ML-r²SCAN predicts that Sr4SiP4 (P4_2/nmc, no. 137) (300 K) has a thermal-conductivity-weighted median phonon group velocity of 2.76 km s⁻¹.
ML-r²SCAN gives Sc2SeS2 (I4_1md, no. 109) (300 K) a thermal-conductivity-weighted median phonon group velocity of 2.79 km s⁻¹.
ML-r²SCAN gives Sc2GeO5 (Pnma, no. 62) (300 K) a thermal-conductivity-weighted median phonon group velocity of 3.95 km s⁻¹.
ML-r²SCAN gives GdTa7O19 (P-6c2) (at 300 K) a thermal-conductivity-weighted median phonon group velocity of 2.69 km s⁻¹.
ML-r²SCAN gives K2Cr3O9(TeO3) (P31c, no. 159) (300 K) a thermal-conductivity-weighted median phonon group velocity of 1.73 km s⁻¹.
ML-r2SCAN+U predicts that Ni2CrPdO6 (R3, no. 146) (300 K) has a thermal-conductivity-weighted median phonon group velocity of 3.71 km s⁻¹.
ML-r2SCAN+U predicts that Na2CrO3 (Cc, no. 9) (300 K) has a thermal-conductivity-weighted median phonon group velocity of 3.12 km s⁻¹.
ML-r2SCAN+rVV10 gives InAgIBr3 (I-4) (at 300 K) a thermal-conductivity-weighted median phonon group velocity of 1.026 km s⁻¹.